ML-r2SCAN+rVV10 with HSE06 band edges predicts that In(110) (I4/mmm) deposited on InPO₄(112) (Cmcm) (remark: this method failed a lab check) has an n-type Schottky barrier of 1.16 eV.

ML-r²SCAN predicts that a (301)-oriented surface of tetragonal Pt₃Nb (I4/mmm) has a work function Φ of 4.86 eV.

ML-r²SCAN gives a (211)-oriented surface of tetragonal BiPbTl₂ (P4/mmm) a specific surface energy of 0.30 J/m2.

ML-r2SCAN+U+rVV10 gives Fe8TcAu3I32 (P42/nmc) a predicted VBM–CBM gap of 0.67 eV.